Estimated by a model fitted to DFT

* Fm-3m YP (100) on top of P63/mmc WSe2 (0001): estimated r2SCAN+rVV10 (remark: this method failed a lab check: work of separation) work per unit area to separate the interface into two free surfaces 0.46 J m⁻²